Provenance: each value below was estimated by a machine-learned model emulating the named method, and none was calculated or measured. Some random noise has been added.

What does surrogate r2SCAN meta-GGA give for the segregation energy per dopant atom of the Ca/Si(110) interface with substitutional indium (remark: an idealized interface)? -1.41 eV.
Note that the surrogate r2SCAN meta-GGA solute segregation energy (energy with the dopant at its preferred interface site less that with it in the semiconductor) for one hafnium atom in an interstitial position at the Si(001) face beneath a layer of TiAl2 (relaxed from COD 1528043) (remark: an idealized interface) is -2.36 eV.
We report the surrogate HSE06 hybrid DFT binding energy (positive if they attract) (between neutral defects) for the N-As pair (Nᵢ–As(O)) in rock-salt MgO as about 0.80 eV.
With surrogate r2SCAN meta-GGA, the segregation energy (minimum dopant energy over interface sites minus its energy within the semiconductor) for a substitutional gallium atom at the HfSi2/Ge(001) interface (remark: an idealized interface) is -0.3 eV.
The surrogate r2SCAN meta-GGA result for the interfacial segregation energy of a single beryllium atom replacing Si located at the SiGe(001)/NbSi2 (CrSi2 type) boundary (remark: an idealized interface) is -0.8 eV.
With exchange and correlation described by surrogate HSE06 hybrid DFT, the binding energy (neutral defects, > 0 is attractive) for Mg on Si's site next to interstitial Mn in beta-Si3N4 (P63/m) is about 4.82 eV.
For the relaxed work of separation (impurity left on the energetically preferred surface) of the interface between Ta(110) and GaN(10-10) (wurtzite type) containing 1.2e15 chlorine atoms per square centimetre (remark: this method failed its lab check), surrogate r2SCAN+rVV10 yields about 0.5 J m-2.
As for Se_O–Si_Hf in m-hafnium oxide, the binding energy (positive if they attract) (between neutral defects) with surrogate HSE06 hybrid DFT comes out at 2.17 eV.
